Machine-learning estimates, not calculations

ML-r2SCAN+rVV10 gives Pm-3m Mg3NF3(100) on Fm-3m SrO(100) a work of interfacial separation of 0.7 J m-2.
ML-r2SCAN+rVV10 gives AgScO2 (01-12) on top of RuIn3 (001) a work of interfacial separation of 0.8 J m-2.
ML-r2SCAN+rVV10 gives Cu(111) on Ti-ended Ti3AlC2(0001) (312 MAX structure) (remark: this method has passed no lab check, and failed one on pairs that react) a work of separation (WoS) of 4.1 J m-2.
ML-r2SCAN+rVV10 predicts that LaRhO3 (100) on top of Mg2Ge (110) has a work of interfacial separation of 2.5 J m-2.
ML-r2SCAN+rVV10 gives Pa-3 PdSb2(100) on I4/mmm Pa(110) a work of interfacial separation of 2.4 J m-2.
ML-r2SCAN+rVV10 predicts that Pm-3m ScAl3(111) on Fd-3m PrPt2(111) has a work of interfacial separation of 3.5 J m-2.
ML-r2SCAN+rVV10 gives Pm-3m Fe4N(111) on P63/mmc NbSe2(0001) a work of interfacial separation of 2.2 J m-2.
ML-r2SCAN+rVV10 predicts that Ag2F (01-11) on top of Os (10-11) has a work of interfacial separation of 2.5 J m-2.
ML-r2SCAN+rVV10 predicts that TaSe3 (10-2) on top of Pb (100) has a work of interfacial separation of 0.7 J m-2.
ML-r2SCAN+rVV10 predicts that cubic HfO2 (110) on top of LiNbO2 (0001) has a work of interfacial separation of 1.7 J m-2.
ML-r2SCAN+rVV10 predicts that Ga2AsP (001) [zincblende (100)] on top of Na2S (111) has a work of interfacial separation of 0.7 J m-2.
ML-r2SCAN+rVV10 predicts that LaInO3 (100) on top of InS (100) has a work of interfacial separation of 0.7 J m-2.
ML-r2SCAN+rVV10 predicts that Ni (111) on top of scheelite-structured CaMoO4 (001) (remark: this method failed a lab check: a work of adhesion's change between two substrates) has a work of separation (WoS) of 1 J m-2.
ML-r2SCAN+rVV10 gives NbRh3 (111) on top of Bi (0001) a work of interfacial separation of 1.7 J m-2.
ML-r2SCAN+rVV10 gives TiAlN2 (001) [rock salt (100)] on top of Sr2Nb5O9 (001) a work of interfacial separation of 3.1 J m-2.
ML-r2SCAN+rVV10 predicts that P63/mmc Tb(10-10) on P63/mmc AlTi4N3(0001) has a work of interfacial separation of 2.9 J m-2.
ML-r2SCAN+rVV10 gives CuZn(110) on Sc2Si2O7(110) (thortveitite structure) (remark: this method failed a lab check: a work of adhesion's change between two substrates) a work of separation (WoS) of 0.7 J m-2.
ML-r2SCAN+rVV10 gives BaPd (111) on top of Pt (110) a work of interfacial separation of 3.2 J m-2.
ML-r2SCAN+rVV10 predicts that NbP (101) on top of CuS2 (110) has a work of interfacial separation of 3.2 J m-2.
ML-r2SCAN+rVV10 gives AlInAs2 (100) [zincblende (110)] on top of LaInO3 (001) a work of interfacial separation of 2 J m-2.
ML-r2SCAN+rVV10 predicts that NdCd (100) on top of ZnO (10-10) (remark: this method failed a lab check: work of separation) has a work of interfacial separation of 2.6 J m-2.
ML-r2SCAN+rVV10 gives Pt3Si (10-1) on top of AlF3 (11-20) (remark: this method failed a lab check: work of separation) a work of interfacial separation of 0.4 J m-2.
ML-r2SCAN+rVV10 predicts that R-3c AlF3(10-11) on Cmc21 Si2N2O(100) has a work of interfacial separation of 2.5 J m-2.
ML-r2SCAN+rVV10 gives TiTc (111) on top of ScS (100) a work of interfacial separation of 2.6 J m-2.
ML-r2SCAN+rVV10 predicts that NbO (110) on top of Ti (10-10) has a work of interfacial separation of 3.5 J m-2.
ML-r2SCAN+rVV10 gives TiSe (10-10) on top of Be (0001) a work of interfacial separation of 1.1 J m-2.
ML-r2SCAN+rVV10 predicts that hexagonal CdS (11-20) on top of La2SiO5 (100) has a work of interfacial separation of 0.8 J m-2.
ML-r2SCAN+rVV10 predicts that AuBr (001) on top of BaO (100) has a work of interfacial separation of 0.3 J m-2.
ML-r2SCAN+rVV10 predicts that FePt (101) on top of SrPd2 (100) has a work of interfacial separation of 2.4 J m-2.
ML-r2SCAN+rVV10 gives HfMo2 (110) on top of Cu2SnTe3 (010) a work of interfacial separation of 2.8 J m-2.
ML-r2SCAN+rVV10 gives Pm-3m NdCd(111) on P-3m1 HfSe2(0001) (remark: this method failed a lab check: work of separation) a work of interfacial separation of 1.4 J m-2.
ML-r2SCAN+rVV10 gives Co2MnGa (100) on top of BaWO4 (001) (remark: this method failed a lab check: work of separation) a work of interfacial separation of 1.4 J m-2.